Surrogate-model predictions

rutile titanium dioxide, oxygen on the titanium site complexed with a fluorine-on-oxygen substitution by surrogate HSE06 hybrid DFT (remark: shallow levels aren't counted) -> transition level ε(2-/3-) measured down from the CBM 0.25 eV
bixbyite yttrium oxide, hydrogen interstitial complexed with a phosphorus-on-yttrium substitution by surrogate HSE06 hybrid DFT (remark: shallow levels aren't counted) -> transition level ε(+/-) measured down from the CBM 1.48 eV
β-gallium oxide (space group C2/m), niobium-on-gallium substitution complexed with a germanium-on-gallium substitution by ML-predicted HSE06 hybrid DFT (remark: shallow levels aren't counted) -> transition level ε(3+/2+) measured down from the CBM 1.7 eV
theta-alumina, sodium-on-aluminum substitution complexed with a magnesium-on-aluminum substitution by ML-HSE06 hybrid DFT (remark: shallow levels aren't counted) -> transition level ε(2-/3-) measured down from the CBM 4.19 eV
indium phosphide (InP), molybdenum-on-indium substitution complexed with a magnesium-on-indium substitution by ML-predicted HSE06 hybrid DFT (remark: shallow levels aren't counted) -> transition level ε(2+/+) measured down from the CBM 0.92 eV
gallium nitride (GaN), interstitial nitrogen complexed with a hafnium-on-gallium substitution by ML-predicted HSE06 hybrid DFT (remark: shallow levels aren't counted) -> transition level ε(+/0) measured down from the CBM 1.5 eV
A-lanthanum oxide, strontium-on-lanthanum substitution complexed with a carbon-on-oxygen substitution by ML-predicted HSE06 hybrid DFT (remark: shallow levels aren't counted) -> transition level ε(2-/3-) measured down from the CBM 1.38 eV
carbon (C) (space group Fd3̄m), sodium interstitial complexed with a sulfur substitutional by estimated HSE06 hybrid DFT (remark: shallow levels aren't counted) -> transition level ε(3+/2+) measured down from the CBM 4.42 eV
rutile germanium dioxide (space group P4₂/mnm), germanium vacancy complexed with a tungsten-on-germanium substitution by ML-estimated HSE06 hybrid DFT (remark: shallow levels aren't counted) -> transition level ε(2+/+) measured down from the CBM 3.27 eV
disilicon dinitride oxide (Si₂N₂O) (space group Cmc2₁), germanium-on-silicon substitution complexed with a carbon-on-oxygen substitution by ML-estimated HSE06 hybrid DFT (remark: shallow levels aren't counted) -> transition level ε(0/-) measured down from the CBM 3.77 eV
HZO (HfZrO₄) (space group Pc), hafnium vacancy complexed with a scandium-on-zirconium substitution, ordered alloy phase by ML-estimated HSE06 hybrid DFT (remark: shallow levels aren't counted) -> transition level ε(-/2-) measured down from the CBM 3.73 eV